Output of a DFT surrogate for possibly hypothetical materials (not first-principles results).

formula & theory & remark & formation energy per atom (E_form) [eV atom⁻¹] \\
\hline
a-Si₀.₄₅Nb₀.₃₁Sr₀.₂₄O₁.₉₁₅ & ML-r²SCAN+rVV10 & a learned potential made the glass & -3.04 \\
a-Y₀.₈₁Nb₀.₁₂Pb₀.₀₇O₁.₅₈₅ & ML-r²SCAN+rVV10 & a learned potential made the glass & -3.59 \\